However they are worded, all statements below give machine-learned estimates of the named method's results, not calculations or measurements. Some random noise has been added.

Here the E_bind (energy cost of separating the pair) for neutral pair from neutral constituents for Re_Ge–Crᵢ in Ge (germanium) is given by ML-hybrid DFT (HSE06) as 2.24 eV.
The ML-hybrid DFT (HSE06) data give the Eb (positive = bound) for neutral defects for a pair made of Pd at an interstitial site and Li at an interstitial site (Pd_i–Li_i) in zinc-blende SiGe (alloy in an ordered configuration) as 1.0 eV.
In ML-hybrid DFT (HSE06), the vacancy-dopant cluster binding energy (amount by which the neutral cluster lies below all its isolated neutral parts) associated with the N2Zn2V cluster in Si-I is 8.2 eV.
Applied to the vacancy-centred Sb2InV cluster in Ge, ML-hybrid DFT (HSE06) gives the full dissociation energy (cost of separating the cluster into a vacancy and individual dopants, all neutral) as 4.15 eV.
The binding energy (positive if they attract) (between neutral defects) that ML-hybrid DFT (HSE06) assigns to substitutional Mo complexed with substitutional Sr in diamond-cubic germanium is about 2.0 eV.
